Estimated by a model fitted to DFT

Calculations on a F_i interstitial beside a Be atom at an interstitial site in monoclinic HfO2 with estimated HSE06 (remark: shallow levels aren't counted) yield a (+2/+1) level measured from the valence band maximum of 0.58 eV.